Machine-learning estimates, not calculations

* interface between Al(001) and niobium monoxide-type NbO(110): ML-predicted r2SCAN+rVV10 (remark: this method has passed no lab check, and failed one on pairs that react) W_sep 2.8 J/m^2
* RbNdS2(10-11)/SiGe(110) interface: ML-predicted r2SCAN+rVV10 W_sep 0.8 J/m^2
* BaMg2Sb2(0001)/SrF2(111) interface: ML-predicted r2SCAN+rVV10 W_sep 0.6 J/m^2
* I4/m Ti4O5(100) on I4122 CdAs2(100): ML-predicted r2SCAN+rVV10 (remark: this method failed a lab check: work of separation) W_sep 1.4 J/m^2